the WN–c-BN(001) interface was studied in ML-r2SCAN with HSE06 band edges (remark: this method failed a lab check), where its Schottky barrier height for electrons equals 3.43 eV.

Within ML-r2SCAN with HSE06 band edges, the Ta3Au–AlGaN2(000-1) interface (remark: this method failed a lab check) is found to have a Schottky barrier height for electrons of 1.79 eV.

V3Sn on Si(001), with segregated Zr was studied in ML-r2SCAN with HSE06 band edges (remark: this method failed a lab check), where its Schottky barrier height for electrons equals 0.36 eV.

the Pt3Si–4H-SiC(0001) interface was studied in ML-r2SCAN with HSE06 band edges (remark: this method failed a lab check), where its Schottky barrier height for electrons equals 1.88 eV.

Sn4As3 on 6H-SiC(0001) was studied in ML-r2SCAN with HSE06 band edges (remark: this method failed a lab check), where its Schottky barrier height for electrons equals 0.88 eV.

Within ML-r2SCAN with HSE06 band edges, the Os–diamond(110) interface (remark: this method failed a lab check) is found to have a Schottky barrier height for electrons of 4.32 eV.

Within ML-r2SCAN with HSE06 band edges, the BaSi–AlGaN2(000-1) interface (remark: this method failed a lab check) is found to have a Schottky barrier height for electrons of 2.27 eV.

Within ML-r2SCAN with HSE06 band edges, TiRh3 on GaAs(001) (remark: this method failed a lab check) is found to have a Schottky barrier height for electrons of 0.61 eV.

Within ML-r2SCAN with HSE06 band edges, the VP–6H-SiC(000-1) interface (remark: this method failed a lab check) is found to have a Schottky barrier height for electrons of 0.71 eV.

Within ML-r2SCAN with HSE06 band edges, Mo2N on diamond(110) (remark: this method failed a lab check) is found to have a Schottky barrier height for electrons of 4.36 eV.

the Nb3Ge–β-Ga2O3(100) interface was studied in ML-r2SCAN with HSE06 band edges (remark: this method failed a lab check), where its Schottky barrier height for electrons equals 0.33 eV.

the NbCrN–ZnSe(110) interface was studied in ML-r2SCAN with HSE06 band edges (remark: this method failed a lab check), where its Schottky barrier height for electrons equals 0.78 eV.

the ZrH–diamond(111) interface was studied in ML-r2SCAN with HSE06 band edges (remark: this method failed a lab check), where its Schottky barrier height for electrons equals 4.24 eV.

Within ML-r2SCAN with HSE06 band edges, the Be2Fe–In2AsP(001) interface (remark: this method failed a lab check) is found to have a Schottky barrier height for electrons of -0.14 eV.

LuB2 on InGaP2(001) was studied in ML-r2SCAN with HSE06 band edges (remark: this method failed a lab check), where its Schottky barrier height for electrons equals 0.61 eV.

Within ML-r2SCAN with HSE06 band edges, HfPt3 on diamond(110) (remark: this method failed a lab check) is found to have a Schottky barrier height for electrons of 4.20 eV.